Q: What does ML-DFT-r2SCAN give for PtNiHf₂ (R3m)?
A: The shear modulus is 46.8 GPa.

Q: What does ML-r2SCAN+rVV10 give for a PbTe(100)/NaCl(100) stack (remark: this method failed a lab check)?
A: The work of separation is 0.30 J/m².

Task: estimate the ML-DFT-r2SCAN result for Sc3Mo on amorphous HfSiO4 (remark: a learned potential made the glass; this method failed a lab check).
Answer: effective work function 3.72 eV

Task: estimate the ML-r2SCAN+rVV10 on a learned potential's paths result for V_Hg migration in mercury selenide (F4̄3m) (ion charge: 2, path: the easiest).
Answer: migration barrier 0.71 eV

Q: What does ML-r2SCAN+rVV10 give for the ThSbNSe₂ (101) surface (P4/nmm)?
A: The ionization energy is 4.80 eV.

Task: estimate the ML-DFT-HSE06 result for Mg2Pd2BaSb (I-42d).
Answer: estimated band gap 0.00 eV

Q: What does ML-r2SCAN with HSE06 band edges give for N on O's site in Pr5Si2O8(SeO3)3F (P-1) (remark: further charges may be stable; 4f levels left out)?
A: The transition level above valence band (0/-1) is 1.99 eV.

Q: What does ML-r2SCAN+rVV10 give for amorphous Bi61Zr31Nb8 oxide (remark: a learned potential made the glass)?
A: The formation energy is -2.26 eV/atom.